Learned estimates of DFT results for real and hypothetical materials.

With ML-r2SCAN, we obtain for NiHfNb2N4 (space group P2/m) a negative of the ratio of the real to the imaginary part of the permittivity at 633 nm of 0.20.
With ML-r2SCAN, we obtain for TiRe (space group P21/m) a negative of the ratio of the real to the imaginary part of the permittivity at 633 nm of 0.00.
With ML-r2SCAN, we obtain for Ta5Al3Zn2Cu10 (space group I-4m2) a negative of the ratio of the real to the imaginary part of the permittivity at 633 nm of 0.10.
Calculations on Hf3RbN4 (space group R-3m) with ML-r2SCAN yield a negative of the ratio of the real to the imaginary part of the permittivity at 633 nm of 0.00.
With ML-r2SCAN, we obtain for ScCrZn2 (space group Cmcm) a negative of the ratio of the real to the imaginary part of the permittivity at 633 nm of 0.11.
Calculations on Ta6AlRu (space group Pm-3) with ML-r2SCAN yield a negative of the ratio of the real to the imaginary part of the permittivity at 633 nm of 0.16.
Calculations on MgBiGe (space group Imma) with ML-r2SCAN yield a negative of the ratio of the real to the imaginary part of the permittivity at 633 nm of 0.37.
With ML-r2SCAN, we obtain for CaZrCuZn (space group Amm2) a negative of the ratio of the real to the imaginary part of the permittivity at 633 nm of 0.37.
Calculations on Mg5Ti2Ga (space group I4/mmm) with ML-r2SCAN yield a negative of the ratio of the real to the imaginary part of the permittivity at 633 nm of 0.20.
Calculations on ZrPtGa (space group Pnma) with ML-r2SCAN yield a negative of the ratio of the real to the imaginary part of the permittivity at 633 nm of 0.02.
With ML-r2SCAN, we obtain for Ni25Mo5Ir12Rh18 (space group P3m1) a negative of the ratio of the real to the imaginary part of the permittivity at 633 nm of 0.45.
Calculations on Ba2Pd4InSb3 (space group P-4m2) with ML-r2SCAN yield a negative of the ratio of the real to the imaginary part of the permittivity at 633 nm of 0.66.